Learned estimates of DFT results for materials that may not exist (not simulated directly)

Compound & Method & Remark & Result \\
\hline
AlP0.0625As0.9375/Al0.5625In0.4375As heterojunction, coherently strained to (001)-oriented In0.0625Ga0.9375As & ML-HSE06 with spin–orbit coupling & this method failed a lab check & valence band discontinuity ΔEv (positive if higher in AlAs0.9375P0.0625) -0.40 eV \\
Ga0.6875In0.3125P/Ga0.625In0.375P heterojunction, coherently strained to (001)-oriented Al0.3125Ga0.6875As & ML-HSE06 with spin–orbit coupling & this method failed a lab check & valence band discontinuity ΔEv (positive if higher in In0.3125Ga0.6875P) 0.03 eV \\
InP0.5625As0.4375/GaSb0.6875P0.3125 heterojunction, coherently strained to (001)-oriented InP & ML-HSE06 with spin–orbit coupling & this method failed a lab check & valence band discontinuity ΔEv (positive if higher in InAs0.4375P0.5625) -0.61 eV \\
GaSb0.625As0.375/In0.375Al0.3125Ga0.3125As heterojunction, coherently strained to (001)-oriented InAs & ML-HSE06 with spin–orbit coupling & this method failed a lab check & valence band discontinuity ΔEv (positive if higher in GaAs0.375Sb0.625) 0.46 eV \\
AlAs0.6875P0.3125/In0.0625Ga0.9375As on In0.5625Ga0.4375P(001) & ML-HSE06 with spin–orbit coupling & this method failed a lab check & valence band discontinuity ΔEv (positive if higher in AlAs0.6875P0.3125) -0.66 eV \\
Si0.4375Ge0.4375Sn0.125/GaP0.3125Sb0.6875 on GaAs(110) & ML-HSE06 with spin–orbit coupling & this method failed a lab check & valence band discontinuity ΔEv (positive if higher in Si0.4375Ge0.4375Sn0.125) -0.26 eV \\
In0.125Ga0.875As0.8125P0.1875/Ga0.3125In0.6875P heterojunction, coherently strained to (001)-oriented GaAs & ML-HSE06 with spin–orbit coupling & this method failed a lab check & valence band discontinuity ΔEv (positive if higher in In0.125Ga0.875As0.8125P0.1875) 0.35 eV \\
In0.25Ga0.75As0.1875Sb0.8125/In0.125Al0.875As0.0625Sb0.9375 heterojunction, coherently strained to (110)-oriented InP & ML-HSE06 with spin–orbit coupling & this method failed a lab check & valence band discontinuity ΔEv (positive if higher in In0.25Ga0.75As0.1875Sb0.8125) 0.32 eV \\
AlAs/Ga0.4375In0.5625P heterojunction, coherently strained to (001)-oriented GaP & ML-HSE06 with spin–orbit coupling & this method failed a lab check & valence band discontinuity ΔEv (positive if higher in AlAs) -0.10 eV \\
In0.375Ga0.625As0.8125Sb0.1875/Ga0.125In0.875As heterojunction, coherently strained to (001)-oriented InP & ML-HSE06 with spin–orbit coupling & this method failed a lab check & valence band discontinuity ΔEv (positive if higher in In0.375Ga0.625As0.8125Sb0.1875) 0.11 eV \\
In0.4375Ga0.5625As0.1875P0.8125/AlAs heterojunction, coherently strained to (001)-oriented In0.125Ga0.875As & ML-HSE06 with spin–orbit coupling & this method failed a lab check & valence band discontinuity ΔEv (positive if higher in In0.4375Ga0.5625As0.1875P0.8125) 0.21 eV \\
Zn0.875Cd0.125O/In0.3125Al0.1875Ga0.5N heterojunction, coherently strained to (0001)-oriented AlN & ML-HSE06 with spin–orbit coupling & this method failed a lab check & valence band discontinuity ΔEv (positive if higher in Cd0.125Zn0.875O) -0.04 eV \\
Al0.9375Ga0.0625P/InSb on GaAs(001) & ML-HSE06 with spin–orbit coupling & this method failed a lab check & valence band discontinuity ΔEv (positive if higher in Al0.9375Ga0.0625P) -2.15 eV \\
Ga0.5In0.5P/In0.125Al0.1875Ga0.6875As heterojunction, coherently strained to (001)-oriented GaAs & ML-HSE06 with spin–orbit coupling & this method failed a lab check & valence band discontinuity ΔEv (positive if higher in In0.5Ga0.5P) -0.43 eV \\
In0.375Al0.5Ga0.125N/Ga0.8125Al0.1875N heterojunction, coherently strained to (10−10)-oriented GaN & ML-HSE06 with spin–orbit coupling & this method failed a lab check & valence band discontinuity ΔEv (positive if higher in In0.375Al0.5Ga0.125N) 0.20 eV \\
GaAs0.875P0.125/GaAs0.5625P0.4375 on InP(001) & ML-HSE06 with spin–orbit coupling & this method failed a lab check & valence band discontinuity ΔEv (positive if higher in GaAs0.875P0.125) 0.07 eV \\
GaAs0.3125Sb0.6875/In0.1875Al0.8125As0.625Sb0.375 on InAs(110) & ML-HSE06 with spin–orbit coupling & this method failed a lab check & valence band discontinuity ΔEv (positive if higher in GaAs0.3125Sb0.6875) 0.50 eV \\
Ge0.9375Si0.0625/Ge0.40625Si0.59375 heterojunction, coherently strained to (001)-oriented Si0.25Ge0.75 & ML-HSE06 with spin–orbit coupling & this method failed a lab check & valence band discontinuity ΔEv (positive if higher in Si0.0625Ge0.9375) 0.40 eV \\
Zn0.9375Mg0.0625O/Mg0.1875Cd0.0625Zn0.75O heterojunction, coherently strained to (0001)-oriented GaN & ML-HSE06 with spin–orbit coupling & this method failed a lab check & valence band discontinuity ΔEv (positive if higher in Mg0.0625Zn0.9375O) 0.09 eV \\
Ga0.25Al0.75As/Al0.8125In0.1875P heterojunction, coherently strained to (001)-oriented GaAs & ML-HSE06 with spin–orbit coupling & this method failed a lab check & valence band discontinuity ΔEv (positive if higher in Al0.75Ga0.25As) 0.44 eV \\
GaSb0.75As0.25/GaAs heterojunction, coherently strained to (001)-oriented InP & ML-HSE06 with spin–orbit coupling & this method failed a lab check & valence band discontinuity ΔEv (positive if higher in GaAs0.25Sb0.75) 0.46 eV \\
Si0.625Ge0.3125Sn0.0625/Ge0.03125Si0.96875 heterojunction, coherently strained to (001)-oriented Si0.25Ge0.75 & ML-HSE06 with spin–orbit coupling & this method failed a lab check & valence band discontinuity ΔEv (positive if higher in Si0.625Ge0.3125Sn0.0625) 0.18 eV \\
Ge/Sn0.0625Si0.9375 heterojunction, coherently strained to (001)-oriented Si0.25Ge0.75 & ML-HSE06 with spin–orbit coupling & this method failed a lab check & valence band discontinuity ΔEv (positive if higher in Ge) 0.58 eV \\
ZnSe/AlP0.875As0.125 heterojunction, coherently strained to (001)-oriented In0.5Al0.5As & ML-HSE06 with spin–orbit coupling & this method failed a lab check & valence band discontinuity ΔEv (positive if higher in ZnSe) -0.20 eV \\